Surrogate-model predictions

formula & system & method & remark & result \\
\hline
rock-salt MgO & Ga on Mg's site next to interstitial Cr & ML-predicted HSE06 & shallow levels aren't counted & +3/+2 transition level relative to the CBM (downward) 3.86 eV \\
SiGe, ordered as zinc blende (the real alloy is random) & O at a site normally held by Si and one O atom in an interstitial position on neighbouring sites & surrogate HSE06 & shallow levels aren't counted & ε(+2/+1) − E_V 0.14 eV \\